# Output of a DFT surrogate for materials that may not exist

At the ML-r2SCAN+rVV10 level, Ba4 O1 P1 Sb1 [I4mm] (300 K) shows a thermal-conductivity-weighted median phonon lifetime of 6.1 ps. At the ML-r2SCAN+U level, Br6 Fe15 Ni1 O39 Sr16 [P4/mmm] (300 K) shows a thermal-conductivity-weighted median phonon lifetime of 4.07 ps. At the ML-r²SCAN level, Cd1 Cu2 Ge1 S2 Te2 [Fmm2] (300 K) shows a thermal-conductivity-weighted median phonon lifetime of 35.4 ps. At the ML-r2SCAN+rVV10 level, Lu2 Mg1 Te4 [Fd3̄m] (300 K) shows a thermal-conductivity-weighted median phonon lifetime of 59 ps. According to ML-r²SCAN, Al1 Cu1 Sb2 [I4̄2d] (300 K) has a thermal-conductivity-weighted median phonon lifetime of 106 ps. According to ML-r2SCAN+U, Cr1 Ir2 O6 Tl1 [R3̄] (300 K) has a thermal-conductivity-weighted median phonon lifetime of 13.1 ps. At the ML-r²SCAN level, B1 Co3 O9 W1 [P6₃] (300 K) shows a thermal-conductivity-weighted median phonon lifetime of 23.0 ps. At the ML-r2SCAN+rVV10 level, Ca3SrTe4 [Cmmm] (at 300 K) shows a thermal-conductivity-weighted median phonon lifetime of 24.5 ps. At the ML-r2SCAN+U level, Ge1 Mn1 O6 Te1 [Pna2₁] (300 K) shows a thermal-conductivity-weighted median phonon lifetime of 13.8 ps. At the ML-r2SCAN+rVV10 level, Al1 O3 Si1 [P3̄1m] (300 K) shows a thermal-conductivity-weighted median phonon lifetime of 26.3 ps. At the ML-r²SCAN level, ZnIr2Se4 [Fd-3m] (at 300 K) shows a thermal-conductivity-weighted median phonon lifetime of 67 ps. According to ML-r²SCAN, As1 Sb1 Te3 [R3m] (300 K) has a thermal-conductivity-weighted median phonon lifetime of 6.6 ps.